Estimates, from a fitted model

For each compound: ML-estimated effective electron mass [m₀]; ML-estimated bulk modulus [gigapascals]; ML-estimated shear modulus G [GPa]; ML-estimated thermal conductivity [W/(m K)]; ML-estimated volume per atom [Å³/atom]
CuIn2Se4 = 0.135 38.0 18 2.5 25.9
Zn2.94Mg0.06P2 = 0.198 72 35 3.6 18.72
Ga4C3 = 0.258 141 90 10 12.69
Al5CuS8 = 0.62 95 43 2.8 17.71
V3N5 = 1.12 186 100 15 10.11
BiSeCl [P63mc, No. 186] = 0.310 30.4 12 1.0 28.1
Ga1.58In0.42Se3 = 0.166 40.0 20 1.0 25.5
Ge3Bi2S6 = 0.469 33.9 19 1.0 23.9
NaRuBr3Cl = 4.19 15.1 6.7 1.0 27.5
WSeCl8 = 2.27 11.7 6.3 1.1 27.0
Mg2Si0.92Ge0.08 = 0.366 55 48 4.9 21.4
Ag3Se4As = 0.126 39.3 12 0.37 24.7
Sc7Br10 = 2.67 29.4 17 1.4 26.6